Estimated by a model fitted to DFT

ML-r²SCAN+rVV10 run on TiN(001) on TiSi2(001) (C54 structure) (remark: this method has passed no lab check, and failed one on pairs that react) finished: interface separation energy = 1.94 J m-2
ML-r²SCAN+rVV10 run on Ir(001)–WO2(111) interface (remark: this method has passed no lab check, and failed one on pairs that react) finished: interface separation energy = 2.45 J m-2
ML-r²SCAN+rVV10 run on β-W(110)/cubic V3Sn(110) finished: work of separation per unit area = 6.7 J m-2
ML-r²SCAN+rVV10 run on hexagonal SrAg5(0001)/trigonal Ge2Sb2Te5(0001) (remark: this method failed a lab check: work of separation) finished: work of separation per unit area = 0.98 J m-2
ML-r²SCAN+rVV10 run on cubic SrZrO3(100)/tetragonal MnO2(100) finished: work of separation per unit area = 1.39 J m-2
ML-r²SCAN+rVV10 run on cubic YB6(110)/orthorhombic Pd3Te2(010) finished: work of separation per unit area = 2.46 J m-2
ML-r²SCAN+rVV10 run on rhombohedral SmSI(0001)/cubic GaP(111)A finished: work of separation per unit area = 0.27 J m-2
ML-r²SCAN+rVV10 run on tetragonal CrO2(101)/SiC(110) (F-43m) (remark: this method failed a lab check: work of separation) finished: work of separation per unit area = 3.87 J m-2
ML-r²SCAN+rVV10 run on tetragonal Mo2B(101)/cubic Lu2Ti2O7(100) (remark: this method failed a lab check: work of separation) finished: work of separation per unit area = 1.65 J m-2
ML-r²SCAN+rVV10 run on P4/nmm BaHI(001) on Cmcm Ca3VN3(001) finished: work of separation per unit area = 0.32 J m-2
ML-r²SCAN+rVV10 run on rhombohedral KYS2(10-14)/cubic TiNiSn(100) finished: work of separation per unit area = 1.45 J m-2
ML-r²SCAN+rVV10 run on Im-3m Na(110) on Pm-3m MgAu(111) finished: work of separation per unit area = 1.36 J m-2
ML-r²SCAN+rVV10 run on marcasite-type CuSe2(010)/HfO2(011) (Pbca) (remark: this method failed a lab check: work of separation) finished: work of separation per unit area = 0.61 J m-2
ML-r²SCAN+rVV10 run on C49 ZrSi2(021)/hexagonal Re(0001) finished: work of separation per unit area = 4.29 J m-2
ML-r²SCAN+rVV10 run on CsCl-type ThTe(110)/cubic Ti2C(110) finished: work of separation per unit area = 2.52 J m-2
ML-r²SCAN+rVV10 run on Pm-3m SrTl(110) on Pnma LaGaO3(100) (remark: this method failed a lab check: work of separation) finished: work of separation per unit area = 1.59 J m-2
ML-r²SCAN+rVV10 run on Im-3m Mo(110) on C2/c NdNbO4(010) (remark: this method failed a lab check: work of separation) finished: work of separation per unit area = 1.65 J m-2
ML-r²SCAN+rVV10 run on cubic Li2Se(110)/orthorhombic RbO(011) finished: work of separation per unit area = 0.25 J m-2
ML-r²SCAN+rVV10 run on cubic KMgF3(110)/cubic Ca3BiN(110) finished: work of separation per unit area = 0.63 J m-2
ML-r²SCAN+rVV10 run on R3m MoS2(0001) on Cmc21 Ge2ON2(110) finished: work of separation per unit area = 0.37 J m-2
ML-r²SCAN+rVV10 run on fcc Pb(100)/rock-salt KI(100) (remark: this method failed a lab check: work of separation) finished: work of separation per unit area = 0.27 J m-2
ML-r²SCAN+rVV10 run on V(110)–NiGe(011) interface (remark: this method has passed no lab check, and failed one on pairs that react) finished: interface separation energy = 3.81 J m-2
ML-r²SCAN+rVV10 run on hexagonal V2AlC(0001)/hexagonal NbB2(10-11) finished: work of separation per unit area = 4.53 J m-2
ML-r²SCAN+rVV10 run on orthorhombic InI(001)/orthorhombic SrCaGe(101) finished: work of separation per unit area = 1.1 J m-2